Surrogate-model predictions

surrogate HSE06 predicts that interstitial Co next to interstitial Ni in α-Al2O3 (R-3c) has an E_b for p-type limit, E_F = E_v (energy released on pairing) of -2.7 eV.

ML-predicted HSE06 gives the Mn–Ta complex (Mn_i–Ta_Hf) in polar orthorhombic HfO2 (Pca21, no. 29) an E_b for Ta_Hf′′′′ + Mn_i′ → (Ta_Hf-Mn_i)′′′′′ (energy released on pairing) of 0.4 eV.

ML-estimated HSE06 gives Cl on C's site next to S on C's site in 4H-SiC (P63mc) an E_b for neutral pair from neutral constituents (energy released on pairing) of 0.72 eV.

ML-r2SCAN predicts that migration of the Ta interstitial in wurtzite GaN (P63mc, no. 186) (+5 charge state) has a migration barrier of 1.83 eV.

surrogate HSE06 gives the W–In complex (WZr–InZr) in monoclinic ZrO2 (P21/c, no. 14) (remark: shallow levels aren't counted) a (0/1-) charge transition level above the VBM of 3.74 eV.